These notes report only estimates from a machine-learned model of what the named methods would give, not calculations or measurements. Some random noise has been added.

The ML-predicted HSE06 hybrid DFT E$_{b}$ for neutral pair from neutral constituents (positive if bound) for the V$_{O}$–C$_{Si}$ pair in tetragonal HfSiO$_{4}$ (I4$_{1}$/amd, No. 141) is 2.1 eV.
According to ML-predicted HSE06 hybrid DFT, the complex binding energy (positive means attraction) for neutral defects for a C–H defect pair (C_{Be}–Hᵢ) in wurtzite BeO (P6₃mc) equals about 1.9 eV.
Turning to a defect pair of phosphorus on the oxygen site and a carbon interstitial in rhombohedral LaAlO3, the ML-predicted HSE06 hybrid DFT pair binding energy (> 0 is attractive) for neutral defects amounts to 2.29 eV.
For a nearest-neighbor H_{i}–Nb_{i} pair in zinc blende boron nitride, the binding energy for neutral defects (positive = bound) at the ML-predicted HSE06 hybrid DFT level of theory is 1.8 eV.
Applied to Zn_i-Hf_i in C-type scandium(III) oxide, ML-predicted HSE06 hybrid DFT gives the Eb (neutral defects, positive means attraction) as 0.3 eV.
Our ML-predicted HSE06 hybrid DFT estimate of the binding energy (positive if they attract) (between neutral defects) for the O-In pair (OS–InW) in tungstenite (WS2) (P6_3/mmc) is about 0.7 eV.
Estimated binding energy (energy cost of separating the pair) for neutral pair from neutral constituents for an arsenic–iron defect pair (As_N–Fe_i) in wurtzite gallium nitride (P63mc) (ML-predicted HSE06 hybrid DFT): 1.1 eV.
In the case of a silicon-on-fluorine substitution complexed with a manganese-on-calcium substitution (SiF–MnCa) in cubic CaF₂ (#225), the binding energy (positive if they attract) (between neutral defects) from ML-predicted HSE06 hybrid DFT is about 6.9 eV.
The predicted binding energy (neutral defects, energy cost of separating the pair) for a pair made of Fe at an interstitial site and Pd at an interstitial site (Fe_i–Pd_i) in ordered Hf0.5Zr0.5O2 (#7, ordered alloy structure), using ML-predicted HSE06 hybrid DFT, is 1.5 eV.
For the pairing energy (neutral pair from neutral constituents, positive means attraction) of a platinum–tungsten defect pair (Pt_i–W_i) in rutile germanium dioxide, ML-predicted HSE06 hybrid DFT yields 1.5 eV.
Property: pairwise binding energy; system: the first-neighbour pair formed by the Na adatom and Si substituting for Mo in 1L MoTe$_2$ (remark: all defects neutral); ML-predicted HSE06 hybrid DFT value: 1.5 eV.
In this work, the pair dissociation energy (energy needed to split the neutral pair into isolated neutral defects) for an adsorbed Cr atom immediately neighbouring N occupying one Se site in 1L MoSe$_2$ at the ML-predicted HSE06 hybrid DFT level is about 1.9 eV.
Density functional theory with ML-predicted HSE06 hybrid DFT puts the complex binding energy for neutral defects (positive if bound) for a complex of substitutional C on the Ga site and a Pd interstitial defect in gallium nitride (GaN) at 3.74 eV.
This section concerns La on Ga's site next to interstitial Ni in zinc-blende GaP (F-43m), whose pair binding energy (neutral pair from neutral constituents, > 0 is attractive) in ML-predicted HSE06 hybrid DFT is 0.29 eV.
Property: binding energy E_b for neutral pair from neutral constituents (positive means attraction); system: the Br-vacancy pair (Br_O–v_Al) in alpha-Al2O3; ML-predicted HSE06 hybrid DFT value: 9.1 eV.
